Estimated by a model fitted to DFT

Calculations on the Be_i-Be_i pair in polar orthorhombic HfO2 with estimated HSE06 (remark: shallow levels aren't counted) yield a (0/-2) level measured from the valence band maximum of 5.35 eV.